Surrogate-model predictions

YSi (010) [Cmcm] on a ZrPtGe (001) [Pnma] substrate; ML-r2SCAN+rVV10; work per unit area to separate the interface into two free surfaces: 3 J/m^2
Fm-3m MgS(100) on Fm-3m PbTe(100); ML-r2SCAN+rVV10; work per unit area to separate the interface into two free surfaces: 0.3 J/m^2
W (110) coating on VB (101) (CrB type); ML-r2SCAN+rVV10 (remark: this method has passed no lab check, and failed one on pairs that react); reversible work per unit area to separate the interface into two free surfaces: 5 J/m^2
TiB2 (10-12) [P6/mmm] on a NiAs (10-10) [P63/mmc] substrate; ML-r2SCAN+rVV10; work per unit area to separate the interface into two free surfaces: 2.6 J/m^2
Ru7B3 (11-20) [P63mc] on an InBr (110) [Cmcm] substrate; ML-r2SCAN+rVV10 (remark: this method failed a lab check: work of separation); work per unit area to separate the interface into two free surfaces: 1.7 J/m^2
C (0001) [P63/mmc] on a TiW (111) [Fd-3m] [bcc (111)] substrate; ML-r2SCAN+rVV10; work per unit area to separate the interface into two free surfaces: 1.7 J/m^2
SrPd2 (100) [Fd-3m] on a PrSF (001) [P4/nmm] substrate; ML-r2SCAN+rVV10 (remark: this method failed a lab check: work of separation); work per unit area to separate the interface into two free surfaces: 1.5 J/m^2
HfC (100) [Fm-3m] on a GeS2 (001) [P21/c] substrate; ML-r2SCAN+rVV10 (remark: this method failed a lab check: work of separation); work per unit area to separate the interface into two free surfaces: 0.7 J/m^2
Sc5Ge3 (0001) [P63/mcm] on a Zr5Al3C (0001) [P63/mcm] substrate; ML-r2SCAN+rVV10; work per unit area to separate the interface into two free surfaces: 3.8 J/m^2
As (0001) [R-3m] on a Bi2O2S (011) [Pnnm] substrate; ML-r2SCAN+rVV10 (remark: this method failed a lab check: work of separation); work per unit area to separate the interface into two free surfaces: 0.4 J/m^2
Fm-3m Rh(111) on Fd-3m ScNi2(111); ML-r2SCAN+rVV10; work per unit area to separate the interface into two free surfaces: 4.8 J/m^2
La (100) [Fm-3m] on a MgSc2S4 (110) [Fd-3m] substrate; ML-r2SCAN+rVV10 (remark: this method failed a lab check: work of separation); work per unit area to separate the interface into two free surfaces: 1.7 J/m^2
Nb3Te (110) [Pm-3n] on a Nb3Si (110) [P42/n] substrate; ML-r2SCAN+rVV10; work per unit area to separate the interface into two free surfaces: 4.8 J/m^2
Hf5Al3N (10-10) [P63/mcm] on a CdTe (110) [F-43m] substrate; ML-r2SCAN+rVV10 (remark: this method failed a lab check: work of separation); work per unit area to separate the interface into two free surfaces: 1.5 J/m^2
R-3m Sb(01-15) on R-3m Bi2Te2S(0001); ML-r2SCAN+rVV10 (remark: this method failed a lab check: work of separation); work per unit area to separate the interface into two free surfaces: 0.2 J/m^2
TbZn (110) [Pm-3m] on a GdAlO3 (110) [Pnma] substrate; ML-r2SCAN+rVV10 (remark: this method failed a lab check: work of separation); work per unit area to separate the interface into two free surfaces: 1.7 J/m^2